Estimated by a model fitted to DFT

ML-estimated r²SCAN+rVV10 predicts that half-Heusler DyNiSb(110)/monoclinic Ga2Se3(010) has an interfacial work of separation of 1.3 J/m^2.
ML-estimated r²SCAN+rVV10 gives Fddd TiGe2(111) on Fm-3m YSe(100) an interfacial work of separation of 1.4 J/m^2.